Estimates from a network trained on simulations for known or invented materials (not calculations).

With ML-r2SCAN+rVV10, we obtain for TiRe(110) (Pm-3m) grown on TaN(11-20) (P-62m), lattice match 4 (remark: this method failed a lab check) a work of separation of 4.4 J/m².

With ML-r2SCAN+rVV10, we obtain for CoPt(101) (P4/mmm) grown on LaZn5(11-21) (P6/mmm), lattice match 3 (remark: this method failed a lab check) a work of separation of 3.4 J/m².